Neural-network predictions for known or invented materials

We ran ML-DFT-r2SCAN on Sr5(AsO4)3Cl in P63/m and found that its energy separation between the two lowest conduction bands is 1.0 eV.
We ran ML-r2SCAN+rVV10 on C12H32Se2Si4 in P-1 and found that its energy separation between the two lowest conduction bands is 0.3 eV.
When NaBaPtH3 in P6_3/mmc, #194 is calculated with ML-DFT-r2SCAN, the energy separation between the two lowest conduction bands is 0.4 eV.
We ran ML-r2SCAN+rVV10 on SrYbNbI5F4 in P2/m, #10 and found that its energy separation between the two lowest conduction bands is 0.1 eV.
When Cs3InSe3 in C2/m, #12 is calculated with ML-r2SCAN+rVV10, the energy separation between the two lowest conduction bands is 0.6 eV.
We ran ML-r2SCAN+rVV10 on Ag2PdCl6 in P-31m and found that its energy separation between the two lowest conduction bands is 0.0 eV.
We ran ML-DFT-r2SCAN on Rb4V2BiSc in C2, #5 and found that its energy separation between the two lowest conduction bands is 0.4 eV.
We ran ML-r2SCAN+rVV10 on Rb3Cd(NO3)I4 in Pnma, #62 and found that its energy separation between the two lowest conduction bands is 0.0 eV.
When Na5Mg2Be2B3O11 in P-1 is calculated with ML-DFT-r2SCAN, the energy separation between the two lowest conduction bands is 1.7 eV.
When Al7In8GaTe3S21 in F-43m, #216 is calculated with ML-r2SCAN+rVV10, the energy separation between the two lowest conduction bands is 0.3 eV.
When W16H26O2S2 in P-1, #2 is calculated with ML-r2SCAN+rVV10, the energy separation between the two lowest conduction bands is 0.3 eV.
When BaScHO2 in P3_221, #154 is calculated with ML-DFT-r2SCAN, the energy separation between the two lowest conduction bands is 0.1 eV.
We ran ML-r2SCAN+rVV10 on Ge16H14CrB2O4 in C2/c, #15 and found that its energy separation between the two lowest conduction bands is 0.1 eV.
We ran ML-DFT-r2SCAN on Sr5Ti2N6 in P-1, #2 and found that its energy separation between the two lowest conduction bands is 0.5 eV.
When Mg2PrAsO6 in R-3, #148 is calculated with ML-DFT-r2SCAN, the energy separation between the two lowest conduction bands is 1.5 eV.
When BaPaO2N in I4/mcm, #140 is calculated with ML-DFT-r2SCAN, the energy separation between the two lowest conduction bands is 0.1 eV.